Estimates for ideal, clean interfaces

{"compound": "R-3m RbSmO2(0001) on Fm-3m ZrO2(111)", "method": "ML-predicted r2SCAN+rVV10", "ideal work of separation [J/m^2]": 0.36}
{"compound": "CoPt(001) covered by TaAs2(20-1)", "method": "ML-predicted r2SCAN+rVV10", "ideal work of separation [J/m^2]": 3.32}
{"compound": "P-3m1 BaMg2P2(10-11) on P-3m1 CaMg2N2(10-11)", "method": "ML-predicted r2SCAN+rVV10", "ideal work of separation [J/m^2]": 0.96}
{"compound": "Immm Na2PtO2(011) on I41/amd ScVO4(101)", "method": "ML-predicted r2SCAN+rVV10", "ideal work of separation [J/m^2]": 1.36}
{"compound": "Ge4As2Te7(0001) covered by CoGe(001)", "method": "ML-predicted r2SCAN+rVV10", "remark": "this method failed a lab check: work of separation", "ideal work of separation [J/m^2]": 1.52}
{"compound": "MgAu(111) covered by Ta5N6(0001)", "method": "ML-predicted r2SCAN+rVV10", "ideal work of separation [J/m^2]": 2.08}
{"compound": "Pm(0001) covered by Ti3Se4(10-10)", "method": "ML-predicted r2SCAN+rVV10", "ideal work of separation [J/m^2]": 1.94}
{"compound": "FeNi3(100) covered by PdGe(101)", "method": "ML-predicted r2SCAN+rVV10", "ideal work of separation [J/m^2]": 3.87}
{"compound": "AgCu2PS4(010) covered by FeCo(110)", "method": "ML-predicted r2SCAN+rVV10", "remark": "this method failed a lab check: work of separation", "ideal work of separation [J/m^2]": 1.95}
{"compound": "Pm-3m AuZn(111) on P63mc MoN(10-11)", "method": "ML-predicted r2SCAN+rVV10", "ideal work of separation [J/m^2]": 2.35}
{"compound": "Cs2S3(010) covered by ScNi2(100)", "method": "ML-predicted r2SCAN+rVV10", "remark": "this method failed a lab check: work of separation", "ideal work of separation [J/m^2]": 1.67}
{"compound": "Pnma ScAlO3(100) on R-3m B6P(10-11)", "method": "ML-predicted r2SCAN+rVV10", "ideal work of separation [J/m^2]": 2.35}